Estimated by a model fitted to DFT

{"compound": "P4/mmm TiAl(110) on P-3m1 Sm2O2Se(01-11)", "method": "surrogate r²SCAN+rVV10", "remark": "this method failed a lab check: work of separation", "interfacial work of separation [J m-2]": 1.71}
{"compound": "Al (001) in contact with OsO2 (110)", "method": "surrogate r²SCAN+rVV10", "remark": "this method has passed no lab check, and failed one on pairs that react", "interfacial work of separation [J m-2]": 3.09}
{"compound": "Fm-3m NaCl (100) on a P2_1/m Bi2In4S9 (100) substrate", "method": "surrogate r²SCAN+rVV10", "interfacial work of separation [J m-2]": 0.2}
{"compound": "Fdd2 Au2O3 (110) on a R-3m Sr2NBr (10-14) substrate", "method": "surrogate r²SCAN+rVV10", "interfacial work of separation [J m-2]": 3.11}
{"compound": "I4/mcm Cr5B3 (001) on a Pm-3m Ni3Ge (100) substrate", "method": "surrogate r²SCAN+rVV10", "interfacial work of separation [J m-2]": 6.5}
{"compound": "P6_3mc CdSe (10-10) on a P4_2/mmc PtS (101) substrate", "method": "surrogate r²SCAN+rVV10", "interfacial work of separation [J m-2]": 1.16}
{"compound": "Fm-3m Rb2TeCl6(111) on P-3m1 CaI2(0001)", "method": "surrogate r²SCAN+rVV10", "interfacial work of separation [J m-2]": 0.16}
{"compound": "I4/mmm Mn2Au(001) on Amm2 BaTiO3(100)", "method": "surrogate r²SCAN+rVV10", "remark": "this method failed a lab check: work of separation", "interfacial work of separation [J m-2]": 1.95}
{"compound": "Im-3m Li (100) on a Fm-3m Ca (111) substrate", "method": "surrogate r²SCAN+rVV10", "interfacial work of separation [J m-2]": 0.93}
{"compound": "P42/mnm GeO2(100) on I4/mcm RbN3(001)", "method": "surrogate r²SCAN+rVV10", "interfacial work of separation [J m-2]": 0.47}
{"compound": "I222 Ag2BaSnSe4 (001) on a Pnma TlAgTe (100) substrate", "method": "surrogate r²SCAN+rVV10", "interfacial work of separation [J m-2]": 0.42}
{"compound": "Fdd2 Y3Ge5 (011) on a Cmcm TiSi2 (010) substrate", "method": "surrogate r²SCAN+rVV10", "interfacial work of separation [J m-2]": 2.25}
{"compound": "Fd-3m LuRh2(110) on Pm-3m PrCd(110)", "method": "surrogate r²SCAN+rVV10", "interfacial work of separation [J m-2]": 3.41}
{"compound": "Fm-3m Cu (110) on a Pnma SnS (100) substrate", "method": "surrogate r²SCAN+rVV10", "remark": "this method failed a lab check: work of separation", "interfacial work of separation [J m-2]": 1.22}
{"compound": "R-3m KErTe2 (10-11) on an I4/mcm KN3 (112) substrate", "method": "surrogate r²SCAN+rVV10", "interfacial work of separation [J m-2]": 0.29}
{"compound": "C2/c NdB3O6(10-1) on Amm2 BaTiO3(100)", "method": "surrogate r²SCAN+rVV10", "interfacial work of separation [J m-2]": 1.2}
{"compound": "P4_2/mnm TaO2 (110) on an Im-3m Fe (110) substrate", "method": "surrogate r²SCAN+rVV10", "interfacial work of separation [J m-2]": 2.35}
{"compound": "Im-3m Ta (111) on an Im-3m Fe (111) substrate", "method": "surrogate r²SCAN+rVV10", "interfacial work of separation [J m-2]": 4.86}
{"compound": "I4/m Ti5Te4 (100) on a F-43m CdS (110) substrate", "method": "surrogate r²SCAN+rVV10", "remark": "this method failed a lab check: work of separation", "interfacial work of separation [J m-2]": 0.3}
{"compound": "I4_1/amd NbBO4 (100) on a P4_2/mnm GeO2 (110) substrate", "method": "surrogate r²SCAN+rVV10", "interfacial work of separation [J m-2]": 0.71}
{"compound": "Pnma SrRuO3 (010) on a Cmc2_1 Cs2Se3 (010) substrate", "method": "surrogate r²SCAN+rVV10", "remark": "this method failed a lab check: work of separation", "interfacial work of separation [J m-2]": 1.03}
{"compound": "Pm-3m YPd3(111) on P-6m2 NbN(10-11)", "method": "surrogate r²SCAN+rVV10", "interfacial work of separation [J m-2]": 3.25}
{"compound": "P4/mmm Sr2Nb5O9 (001) on a Pm-3m BaZrO3 (100) substrate", "method": "surrogate r²SCAN+rVV10", "remark": "this method failed a lab check: work of separation", "interfacial work of separation [J m-2]": 2.71}
{"compound": "P6_3/mmc WSe2 (0001) on a Cccm SrGa2Te4 (010) substrate", "method": "surrogate r²SCAN+rVV10", "interfacial work of separation [J m-2]": 0.3}